crystal & symmetry & case & theory & WF [eV] \\
\hline
hafnium platinum carbide (Hf6PtC4) & C2/m & (2 0 1) facet & ML-r²SCAN & 3.64 \\